Machine-learning estimates, not calculations

{"formula": "Pm-3m AuZn(110) on P63/mmc LiO(10-10)", "xc": "estimated r2SCAN+rVV10", "remark": "this method failed a lab check: work of separation", "work of separation [J/m²]": 1.35}
{"formula": "film of cubic LaPb3(100) on orthorhombic PdSi(101)", "xc": "estimated r2SCAN+rVV10", "work of separation [J/m²]": 1.96}
{"formula": "Pt3Sn(111) on a N-terminated TaN(10−12) (tungsten carbide type) substrate", "xc": "estimated r2SCAN+rVV10", "remark": "this method has passed no lab check, and failed one on pairs that react", "work of separation [J/m²]": 2.04}
{"formula": "film of orthorhombic Co2Si(101) on scheelite-type HfGeO4(103)", "xc": "estimated r2SCAN+rVV10", "remark": "this method failed a lab check: work of separation", "work of separation [J/m²]": 2.19}
{"formula": "film of hexagonal Tb(10-10) on tetragonal Nb3Si(100)", "xc": "estimated r2SCAN+rVV10", "work of separation [J/m²]": 3.21}
{"formula": "Tl(0001) on a HfO2(101) (tetragonal zirconia type) substrate", "xc": "estimated r2SCAN+rVV10", "remark": "this method failed a lab check: a work of adhesion's change between two substrates", "work of separation [J/m²]": 0.52}
{"formula": "Pnma SrZnO2(001) on P63/mmc BaNiO3(10-10)", "xc": "estimated r2SCAN+rVV10", "work of separation [J/m²]": 1.1}
{"formula": "film of TiSi2(010) (Fddd) on C40 TaGe2(10-11)", "xc": "estimated r2SCAN+rVV10", "work of separation [J/m²]": 3.06}
{"formula": "film of hexagonal Ta2GaC(0001) on scheelite CaWO4(101)", "xc": "estimated r2SCAN+rVV10", "remark": "this method failed a lab check: work of separation", "work of separation [J/m²]": 1.05}
{"formula": "film of hexagonal Pt2Ge(10-10) on orthorhombic Ag2BaSnS4(001)", "xc": "estimated r2SCAN+rVV10", "remark": "this method failed a lab check: work of separation", "work of separation [J/m²]": 1.18}
{"formula": "film of WC-type MoP(10-10) on TiO2(100) (P4_2/mnm)", "xc": "estimated r2SCAN+rVV10", "remark": "this method failed a lab check: work of separation", "work of separation [J/m²]": 0.69}
{"formula": "film of fcc Al(100) on fcc Cu(111)", "xc": "estimated r2SCAN+rVV10", "work of separation [J/m²]": 3.05}
{"formula": "I4/m Nb5Se4(100) on R-3m GaGeTe(0001)", "xc": "estimated r2SCAN+rVV10", "remark": "this method failed a lab check: work of separation", "work of separation [J/m²]": 0.19}
{"formula": "film of B20 PdGa(110) on B2 YAg(110)", "xc": "estimated r2SCAN+rVV10", "work of separation [J/m²]": 3.15}
{"formula": "film of trigonal IrGe4(0001) on bcc Ta(100)", "xc": "estimated r2SCAN+rVV10", "work of separation [J/m²]": 4.25}
{"formula": "film of rhombohedral MoS2(0001) on rhombohedral KSmS2(0001)", "xc": "estimated r2SCAN+rVV10", "work of separation [J/m²]": 0.24}
{"formula": "film of hexagonal MoC(10-10) on monoclinic GaTe(20-1)", "xc": "estimated r2SCAN+rVV10", "remark": "this method failed a lab check: work of separation", "work of separation [J/m²]": 0.46}
{"formula": "film of hexagonal SrAg5(0001) on hexagonal TaSi2(0001)", "xc": "estimated r2SCAN+rVV10", "work of separation [J/m²]": 2.29}
{"formula": "film of orthorhombic PtSi(100) on SiC(111)A (F-43m)", "xc": "estimated r2SCAN+rVV10", "remark": "this method failed a lab check: work of separation", "work of separation [J/m²]": 3.93}
{"formula": "film of cubic Ba2MgWO6(110) on cubic BP(110)", "xc": "estimated r2SCAN+rVV10", "work of separation [J/m²]": 1.32}
{"formula": "film of tetragonal Zr9S2(101) on orthorhombic Hf3AlN(021)", "xc": "estimated r2SCAN+rVV10", "work of separation [J/m²]": 3.43}
{"formula": "film of hexagonal AlB2(0001) on bcc Cs(110)", "xc": "estimated r2SCAN+rVV10", "work of separation [J/m²]": 1.2}
{"formula": "film of cubic SrTiO3(100) on orthorhombic Rh2S3(100)", "xc": "estimated r2SCAN+rVV10", "work of separation [J/m²]": 0.81}
{"formula": "R-3m Ba3V2O8(01-12) on Immm Na2PtO2(010)", "xc": "estimated r2SCAN+rVV10", "work of separation [J/m²]": 0.69}
{"formula": "film of bcc W(110) on antifluorite Na2O(110)", "xc": "estimated r2SCAN+rVV10", "remark": "this method failed a lab check: work of separation", "work of separation [J/m²]": 1.61}
{"formula": "P63/mmc Mg(10-10) on F-43m YNiBi(110)", "xc": "estimated r2SCAN+rVV10", "remark": "this method failed a lab check: work of separation", "work of separation [J/m²]": 1.38}
{"formula": "film of δ-ZnCl2(010) on tetragonal LuPO4(110)", "xc": "estimated r2SCAN+rVV10", "work of separation [J/m²]": 0.58}
{"formula": "P21/m Ta2Se3(10-1) on P63/m Ti3Se4(10-10)", "xc": "estimated r2SCAN+rVV10", "work of separation [J/m²]": 1.3}
{"formula": "P63/mmc CuS(0001) on P21/c LaVO4(001)", "xc": "estimated r2SCAN+rVV10", "remark": "this method failed a lab check: work of separation", "work of separation [J/m²]": 0.66}
{"formula": "P-6m2 MoC(11-20) on P4/nmm PbClF(001)", "xc": "estimated r2SCAN+rVV10", "remark": "this method failed a lab check: work of separation", "work of separation [J/m²]": 0.72}
{"formula": "Im-3m W(111) on R-3m Sr2NI(10-14)", "xc": "estimated r2SCAN+rVV10", "remark": "this method failed a lab check: work of separation", "work of separation [J/m²]": 1.8}
{"formula": "film of fcc Al(100) on rhombohedral MoB2(01-12)", "xc": "estimated r2SCAN+rVV10", "work of separation [J/m²]": 3.07}